Machine-learning estimates, not calculations

orthorhombic HfSi2(001) on TiSi2(111) [Fddd] | estimated r2SCAN+rVV10 | work per unit area to separate the interface into two free surfaces 2.23 J/m²
hexagonal LaCu2(0001) on Cu3Au-type HfIr3(111) | estimated r2SCAN+rVV10 | work per unit area to separate the interface into two free surfaces 3.53 J/m²
hexagonal TaB2(10-11) on rhombohedral RbSmSe2(0001) | estimated r2SCAN+rVV10 (remark: this method failed a lab check: work of separation) | work per unit area to separate the interface into two free surfaces 0.34 J/m²
Pt(001) on a WB(110) substrate | estimated r2SCAN+rVV10 (remark: this method has passed no lab check, and failed one on pairs that react) | reversible work per unit area to separate the interface into two free surfaces 4.39 J/m²
I4/mmm TaNi2(110) on Pmn21 Cu2MgSiSe4(010) | estimated r2SCAN+rVV10 (remark: this method failed a lab check: work of separation) | work per unit area to separate the interface into two free surfaces 1.72 J/m²
P6/mmm YSi2(10-11) on Pnma Sr2Sn(001) | estimated r2SCAN+rVV10 (remark: this method failed a lab check: work of separation) | work per unit area to separate the interface into two free surfaces 1.06 J/m²
Pm-3m YZn(110) on Fm-3m Cu(110) | estimated r2SCAN+rVV10 | work per unit area to separate the interface into two free surfaces 3.29 J/m²
Fm-3m Co(100) on Fd-3m YNi2(111) | estimated r2SCAN+rVV10 | work per unit area to separate the interface into two free surfaces 3.37 J/m²
rhombohedral perovskite LaCuO3(01-12) on cubic CaO(100) | estimated r2SCAN+rVV10 (remark: this method failed a lab check: work of separation) | work per unit area to separate the interface into two free surfaces 1.15 J/m²
tetragonal TaAs(101) on fcc Cu(111) | estimated r2SCAN+rVV10 | work per unit area to separate the interface into two free surfaces 2.59 J/m²
Ru(0001) on a Mo-terminated Mo3Si(110) substrate | estimated r2SCAN+rVV10 (remark: this method has passed no lab check, and failed one on pairs that react) | reversible work per unit area to separate the interface into two free surfaces 5.22 J/m²
orthorhombic PtGe2(101) on cubic PbTe(110) | estimated r2SCAN+rVV10 (remark: this method failed a lab check: work of separation) | work per unit area to separate the interface into two free surfaces 0.94 J/m²
Im-3m V(110) on P63/mmc WS2(0001) | estimated r2SCAN+rVV10 (remark: this method failed a lab check: work of separation) | work per unit area to separate the interface into two free surfaces 1.72 J/m²
hexagonal GaN(10-10) on chalcopyrite CaGeN2(110) | estimated r2SCAN+rVV10 | work per unit area to separate the interface into two free surfaces 1.73 J/m²
cubic Nb3Ge(110) on rhombohedral LaAlO3(10-14) | estimated r2SCAN+rVV10 (remark: this method failed a lab check: work of separation) | work per unit area to separate the interface into two free surfaces 2.17 J/m²
MgCu2-type YPt2(100) on B2 SmRh(100) | estimated r2SCAN+rVV10 | work per unit area to separate the interface into two free surfaces 3.78 J/m²